All values below are estimates from a machine-learned model of what the named method would give, not calculations or measurements. Some random noise has been added.

Checked the surrogate r²SCAN interfacial segregation energy for Bi on a host lattice site at the interface of amorphous gallium oxide on silicon (001) (remark: an idealized interface; a learned potential made the glass) and got about -0.7 eV.
With surrogate r²SCAN, the dopant segregation energy (best interface site relative to the semiconductor interior, negative if the interface is preferred) for Ag at an interstitial site at an interface site in the HfGa3/silicon (110) stack (remark: an idealized interface) is about -2.21 eV.
When an extra Sc atom between lattice sites sitting between the scandium (hcp) film and the silicon (001) surface (remark: an idealized interface) is treated with surrogate r²SCAN, the minimum segregation energy (interface minus semiconductor interior, at the most favourable site) is -1.96 eV.
Entry for interstitial Ru at the interface of Sr5Ge3 on silicon (110) (remark: an idealized interface): surrogate r²SCAN minimum segregation energy (interface minus semiconductor interior, at the most favourable site) = -3.01 eV.
Note that the surrogate r²SCAN interfacial dopant segregation energy for the tin/silicon (001) heterointerface hosting N on a host lattice site (remark: an idealized interface) is -2.6 eV.
Property: interfacial dopant segregation energy; system: the F interstitial sitting between the Lu5Si3 film and the silicon (001) surface (remark: an idealized interface); surrogate r²SCAN value: about -1.12 eV.
If surrogate r²SCAN is used for an extra vanadium atom between lattice sites at the boundary between silicon (110) and a film of gadolinium monosilicide (remark: an idealized interface), the resulting interfacial dopant segregation energy is -1.8 eV.
Entry for the palladium/silicon (111) heterointerface hosting the Cl_i defect (remark: an idealized interface): surrogate r²SCAN interface segregation energy (lowest-energy interface site minus semiconductor bulk site) = -3.15 eV.
We consider B at a site normally held by Si at the interface of yttrium dicarbide on silicon (110) (remark: an idealized interface), for which the surrogate r²SCAN segregation energy (final minus initial energy as the dopant leaves the semiconductor interior for the best interface site) is -0.75 eV.
This section concerns a single Ru interstitial where Y2Au meets SiGe (110) (remark: an idealized interface), whose minimum segregation energy (interface minus semiconductor interior, at the most favourable site) in surrogate r²SCAN is -1.73 eV.
The surrogate r²SCAN segregation energy (dopant energy at the best interface site minus that inside the semiconductor) for the strontium/silicon (111) heterointerface hosting B substituting for Si (remark: an idealized interface) is -0.52 eV.
Surrogate r²SCAN puts the interface segregation energy for interstitial Nb at the plane of contact between amorphous Ga0.7La0.3O1.5 and silicon (001) (remark: an idealized interface; a learned potential made the glass) at about 0.0 eV.
For reference, the surrogate r²SCAN dopant segregation energy for Ti at an interstitial site sitting between the cobalt disilicide film and the germanium (110) surface (remark: an idealized interface) is -3.34 eV.
If you need the segregation energy (negative when the best interface site is more stable than a site inside the semiconductor) for one Ni atom in an interstitial position sitting between the scandium (hcp) film and the germanium (001) surface (remark: an idealized interface), surrogate r²SCAN gives -0.90 eV.
We report the surrogate r²SCAN best-site segregation energy for the C_i defect at the plane of contact between lanthanum (fcc) and germanium (110) (remark: an idealized interface) as -2.6 eV.
